ML estimates for real and hypothetical materials.

Calculations on GaAs/Zn0.875Mg0.125Se0.625Te0.375 on GaAs(110) with ML-HSE06 + SOC (remark: this method failed a lab check) yield a band offset CBM(Zn0.875Mg0.125Se0.625Te0.375) − CBM(GaAs) of 0.31 eV.